At the ML-r2SCAN+U level, AcFe2F6 [C2/m, monoclinic] shows an estimated bandgap of 1.83 eV. At the ML-r2SCAN level, CdTcAg2BiF11 [P-6, hexagonal] shows an estimated bandgap of 2.33 eV. At the ML-r2SCAN level, TiMnCuSn [F-43m, cubic] shows an estimated bandgap of 0.00 eV. At the ML-r2SCAN level, LiBeBO3 [P-1, triclinic] shows an estimated bandgap of 6.93 eV. At the ML-r2SCAN+rVV10 level, AcNiPbS3 [P1, triclinic] shows an estimated bandgap of 0.49 eV. According to ML-r2SCAN+U, K3SnRhO5 [P-1] has an estimated bandgap of 1.95 eV. At the ML-r2SCAN level, UGeS [I4/mmm] shows an estimated bandgap of 0.00 eV. At the ML-r2SCAN level, Ag3AlGe2 [Pmma] shows an estimated bandgap of 0.00 eV. At the ML-r2SCAN+U level, ZnMo3O10·H2O [Pnma] shows an estimated bandgap of 3.13 eV. At the ML-r2SCAN level, Pd2NiSi [P4/mmm] shows an estimated bandgap of 0.00 eV. According to ML-r2SCAN+rVV10, Cs2HfO3 [Cmce, orthorhombic] has an estimated bandgap of 4.27 eV. According to ML-r2SCAN, ZnCd2Si3Ag6Se3S9 [P4/nmm] has an estimated bandgap of 1.29 eV. According to ML-r2SCAN, ordered Mg0.5Zn0.5Ga2 [C2/m, monoclinic] has an estimated bandgap of 0.00 eV. According to ML-r2SCAN, GeSiTe3 [R-3, rhombohedral] has an estimated bandgap of 0.60 eV. According to ML-r2SCAN, Sc4Sn2Al5 [P2/m, monoclinic] has an estimated bandgap of 0.00 eV. According to ML-r2SCAN, Sr3Pd4Ga2 [P-3m1, trigonal] has an estimated bandgap of 0.00 eV. At the ML-r2SCAN level, RhTa2Au2 [C2/m, monoclinic] shows an estimated bandgap of 0.00 eV. According to ML-r2SCAN, Ti5Mn4Pd [P4/mmm, tetragonal] has an estimated bandgap of 0.00 eV. At the ML-r2SCAN level, CeSn3Pd9Pt8Au3 [Pnma, orthorhombic] shows an estimated bandgap of 0.00 eV. According to ML-r2SCAN, lanthanum arsenate (LaAsO4) [P4/mmm, tetragonal] has an estimated bandgap of 3.53 eV. According to ML-r2SCAN+rVV10, Rb8Hg2In5VTe16 [P-42m, tetragonal] has an estimated bandgap of 0.68 eV. At the ML-r2SCAN+U+rVV10 level, Mn(AsF6)2 [R-3] shows an estimated bandgap of 4.39 eV. At the ML-r2SCAN level, dihafnium nitride (Hf2N) [Pmma, orthorhombic] shows an estimated bandgap of 0.00 eV. According to ML-r2SCAN+rVV10, C19H15NO3Ni [P-1] has an estimated bandgap of 1.89 eV. At the ML-r2SCAN level, ZnS5 [C2/m, monoclinic] shows an estimated bandgap of 0.89 eV. According to ML-r2SCAN, Sc2MnAuC [Immm, orthorhombic] has an estimated bandgap of 0.00 eV. According to ML-r2SCAN+U+rVV10, Se2H6MnO6S [Fddd, orthorhombic] has an estimated bandgap of 3.61 eV. At the ML-r2SCAN+rVV10 level, BaLaZnCo [P4mm, tetragonal] shows an estimated bandgap of 0.00 eV. At the ML-r2SCAN level, CsMgH2F [P4/mmm] shows an estimated bandgap of 3.32 eV. According to ML-r2SCAN, Na2Zr13H18WO39 [P1, triclinic] has an estimated bandgap of 3.14 eV. According to ML-r2SCAN, aluminum oxyhydroxide (AlO(OH)) [R3m, rhombohedral] has an estimated bandgap of 6.66 eV. At the ML-r2SCAN+rVV10 level, Ca2SnGeSe4 [Cm, monoclinic] shows an estimated bandgap of 0.61 eV.